Machine-learning estimates, not calculations

- wurtzite ZnO (P6_3mc, #186), (Na_Zn + N_i) complex: surrogate HSE pair binding energy for neutral defects (positive means attraction) 2.12 eV
- bixbyite In2O3 (Ia-3, #206), (Li_In + P_In) complex: surrogate HSE pair binding energy for Li_In⁻ + P_In²⁺ ⇌ (Li_In-P_In)⁺ (positive means attraction) 1.53 eV
- rutile SnO2 (P42/mnm), Ga on Sn's site next to Lu on Sn's site: ML-HSE pair binding energy for neutral defects (positive means attraction) 0.91 eV
- wurtzite GaN (P63mc), Sc on Ga's site next to interstitial Cr: ML-estimated HSE pair binding energy for Fermi level at the conduction band minimum (positive means attraction) 0.41 eV
- α-Al2O3, (Ca_Al + Ni_i) complex: ML-HSE pair binding energy for Ca_Al⁻ + Ni_i⁻ ⇌ (Ca_Al-Ni_i)²⁻ (positive means attraction) 0.09 eV
- cubic GaAs, (Lu_Ga + Li_i) complex: estimated HSE pair binding energy for Fermi level at the conduction band minimum (positive means attraction) 0.09 eV
- 2H-MoS2, (Hf_Mo + V_Mo) complex: ML-predicted HSE pair binding energy for neutral defects (positive means attraction) 1.09 eV
- diamond cubic Si, complex of a vanadium substitutional and a H interstitial: surrogate HSE pair binding energy for vanadium_Si⁰ + H_i⁺ ⇌ (vanadium_Si-H_i)⁺ (positive means attraction) 0.61 eV
- 4H-SiC (P6_3mc, #186), (F_C + S_C) complex: ML-predicted HSE pair binding energy for F_C⁰ + S_C⁰ ⇌ (F_C-S_C)⁰ (positive means attraction) 1.71 eV
- zinc-blende SiGe (F-43m, #216), (Bi_Ge + S_Si) complex, ordered alloy: ML-estimated HSE pair binding energy for Bi_Ge⁺ + S_Si⁰ ⇌ (Bi_Ge-S_Si)⁺ (positive means attraction) 0.84 eV
- wurtzite AlN (P6_3mc, #186), (Mg_Al + Sc_Al) complex: ML-estimated HSE pair binding energy for Fermi level at the valence band maximum (positive means attraction) 0.04 eV
- monoclinic HfZrO4 (Pc, #7), (Fe_Hf + V_Zr) complex, ordered alloy: surrogate HSE pair binding energy for Fermi level at the conduction band minimum (positive means attraction) -1.29 eV
- cubic Y2O3 (Ia-3), Ag on Y's site next to Na on Y's site: surrogate HSE pair binding energy for Ag_Y⁰ + Na_Y⁰ ⇌ (Ag_Y-Na_Y)⁰ (positive means attraction) 1.06 eV
- α-quartz SiO2 (P3_221, #154), (Ba_Si + C_i) complex: ML-estimated HSE pair binding energy for neutral defects (positive means attraction) 5.04 eV
- InGaZnO4 (P2/m), Ge on Zn's site next to La on Zn's site, an ordered alloy: surrogate HSE pair binding energy for Ge_Zn²⁺ + La_Zn⁺ ⇌ (Ge_Zn-La_Zn)³⁺ (positive means attraction) -0.52 eV
- β-Ga2O3, (C_Ga + Sc_Ga) complex: ML-HSE pair binding energy for neutral defects (positive means attraction) 0.28 eV